Machine-learning estimates, not calculations

Formula; Space group; Case; Theory; Result
α-Al2O3; R-3c; Cl on O's site next to Lu on Al's site; ML-predicted HSE; pair binding energy (Cl_O^{+} + Lu_Al^{+} → (Cl_O–Lu_Al)^{2+}, positive means attraction) 0.22 eV
CuAu-I ordered In0.5Ga0.5As; No. 115; (La_Ga + V_In) complex, an ordered alloy; estimated HSE; pair binding energy (EF at the CBM, positive means attraction) 0.47 eV
monoclinic HfO2; P21/c; vacancy of O next to interstitial Co; ML-HSE; pair binding energy (V_O^{+} + Co_i^{+} → (V_O–Co_i)^{2+}, positive means attraction) 0.56 eV
monoclinic ZrO2; P21/c; P on Zr's site next to Ta on Zr's site; ML-HSE; pair binding energy (EF at the CBM, positive means attraction) 0.34 eV
molybdenite (MoS2); No. 194; (Si_Mo + Sr_Mo) complex; estimated HSE; pair binding energy (Si_Mo^{0} + Sr_Mo^{0} → (Si_Mo–Sr_Mo)^{0}, positive means attraction) 1.32 eV
InGaZnO4; P2/m; O on Zn's site next to Te on O's site, an ordered alloy; surrogate HSE; pair binding energy (O_Zn^{+} + Te_O^{0} → (O_Zn–Te_O)^{+}, positive means attraction) 1.98 eV
Si; -; (Sb_Si + K_i) complex; surrogate HSE; pair binding energy (neutral defects, positive means attraction) -0.12 eV
cuprite Cu2O; -; (Cl_O + W_Cu) complex; ML-estimated HSE; pair binding energy (Cl_O^{-} + W_Cu^{+} → (Cl_O–W_Cu)^{0}, positive means attraction) 0.96 eV
GaN; -; (N_Ga + V_N) complex; ML-estimated HSE; pair binding energy (N_Ga^{+} + V_N^{+} → (N_Ga–V_N)^{2+}, positive means attraction) 1.31 eV
zinc-blende GaAs; F-43m; Ga on As's site next to Mg on Ga's site; ML-HSE; pair binding energy (EF at the CBM, positive means attraction) -0.95 eV
zinc-blende SiGe; F-43m; Al on Si's site next to interstitial O, an ordered alloy; ML-estimated HSE; pair binding energy (Al_Si^{-} + O_i^{0} → (Al_Si–O_i)^{-}, positive means attraction) 0.17 eV
low quartz (SiO2); -; (Y_Si + V_O) complex; ML-HSE; pair binding energy (neutral defects, positive means attraction) 3.1 eV